Approximate values: calculated results with some random noise added.

The approximate r2SCAN+rVV10 prediction for the unrelaxed work of adhesion of monolayer WSSe (Se side down) on Ru(10-10) is 2.07 J/m^2.
Here the unrelaxed W_sep for Re3Ti on a HfO2 substrate (remark: a learned potential made the glass) is given by approximate r2SCAN as about 2.35 J/m^2.
In approximate r2SCAN+rVV10, the unrelaxed work of adhesion associated with the Au(110)/SnSe2 monolayer junction is 1.11 J/m^2.
As for monolayer BiOCl on NbS2, the unrelaxed work of adhesion with approximate r2SCAN+rVV10 comes out at about 0.0 J/m^2.
The approximate r2SCAN+rVV10 data give the unrelaxed work of adhesion for the Au(111)/SnSe2 monolayer junction as 0.97 J/m^2.
The approximate r2SCAN+rVV10 prediction for the unrelaxed work of adhesion of the W(100)/α-In2Se3 monolayer (octahedral In down) junction (remark: the sheet didn't stay whole) is about 5.09 J/m^2.
We consider Hf on an Al2O3 substrate (remark: a learned potential made the glass), for which the approximate r2SCAN unrelaxed W_sep is about 3.48 J/m^2.
Approximate r2SCAN+rVV10 predicts the unrelaxed work of adhesion for the Hf(10-10)/Bi2Se3 monolayer junction (remark: the sheet didn't stay whole) to be about 5.92 J/m^2.
Using approximate r2SCAN+rVV10, we find that the unrelaxed work of adhesion for the WSi2(110)/ZrS2 monolayer junction is 0.9 J/m^2.
